Estimated by a model fitted to DFT

formula & symmetry & case & functional & remark & result \\
\hline
monoclinic HfO2 & - & Sr_Hf-Mn_i pair & estimated HSE06 & shallow levels aren't counted & ε(+1/0) referenced to the valence band edge 2.51 eV \\
bixbyite Sc2O3 & - & Sr replacing a Sc atom next to a N_i interstitial & surrogate HSE06 & shallow levels aren't counted & +3/+2 thermodynamic level (from VBM) 0.07 eV \\
theta-Al2O3 & - & Zn on the Al site paired with a V_O vacancy & ML-estimated HSE06 & shallow levels aren't counted & +1/-1 thermodynamic level (from VBM) 3.64 eV \\
wurtzite AlN & P63mc & Mo atom occupying an Al site paired with Ta in place of one Al atom & ML-predicted HSE06 & shallow levels aren't counted & ε(-1/-2) referenced to the valence band edge 5.49 eV \\
bixbyite In2O3 & - & nearest-neighbor pair of an extra, interstitial O atom and F replacing an O atom & estimated HSE06 & shallow levels aren't counted & energy of the +2/+1 transition above the valence band top 0.48 eV \\
HfZrO4 & Pc & nearest-neighbor pair of S in place of one O atom and La in place of one Zr atom, an ordered alloy & estimated HSE06 & shallow levels aren't counted & energy of the -1/-2 transition above the valence band top 5.5 eV \\
3C-SiC & F-43m & nearest-neighbour configuration of Ag substituting for C and an empty Si lattice site & estimated HSE06 & shallow levels aren't counted & 0/-1 level, VBM-referenced 1.32 eV \\
bulk 2H-MoS2 & - & Ti on the Mo sublattice as a nearest neighbour of Zn substituting for Mo & ML-predicted HSE06 & shallow levels aren't counted & ε(-1/-2) referenced to the valence band edge 0.66 eV \\
beta-Ga2O3 & C2/m & complex of Br replacing an O atom and substitutional Si on the O sublattice & ML-predicted HSE06 & shallow levels aren't counted & transition level above valence band (+3/+1) 2.16 eV \\
zinc-blende BAs & - & Na at a site normally held by B immediately neighbouring a vacancy on the B sublattice & surrogate HSE06 & shallow levels aren't counted & +1/0 thermodynamic level (from VBM) 0.02 eV \\